Surrogate-model predictions

BAs(110) (F$\bar{4}$3m) with an Ir$_{2}$P(111) (Fm$\bar{3}$m) overlayer by ML-predicted r2SCAN+rVV10 (remark: this method failed a lab check: work of separation) → work of separation per unit area 2.82 J/m^2
CaPtF$_{6}$(01$\bar{1}$2) (R$\bar{3}$) with a HfH$_{2}$(101) (I4/mmm) overlayer by ML-predicted r2SCAN+rVV10 (remark: this method failed a lab check: work of separation) → work of separation per unit area 2.93 J/m^2
PdP$_{2}$O$_{6}$(010) (Pmna) with a Fe$_{3}$Al(100) (Fm$\bar{3}$m) overlayer by ML-predicted r2SCAN+rVV10 (remark: this method failed a lab check: work of separation) → work of separation per unit area 1.29 J/m^2
Pm-3m HoMg(110) on Fm-3m Cu(110) by ML-predicted r2SCAN+rVV10 → work of separation per unit area 2.89 J/m^2
I4/mmm WSi2(001) on R-3m CuGaO2(01-12) by ML-predicted r2SCAN+rVV10 (remark: this method failed a lab check: work of separation) → work of separation per unit area 1.69 J/m^2
PdF$_{4}$(100) (Fdd2) with a Cu(111) (Fm$\bar{3}$m) overlayer by ML-predicted r2SCAN+rVV10 (remark: this method failed a lab check: work of separation) → work of separation per unit area 3.49 J/m^2
CoSn(20$\bar{2}$1) (P6/mmm) with a HgIn(10$\bar{1}$4) (R$\bar{3}$m) overlayer by ML-predicted r2SCAN+rVV10 → work of separation per unit area 1.74 J/m^2
CaPtO$_{3}$(010) (Cmcm) with a PtS$_{2}$(0001) (P$\bar{3}$m1) overlayer by ML-predicted r2SCAN+rVV10 → work of separation per unit area 1 J/m^2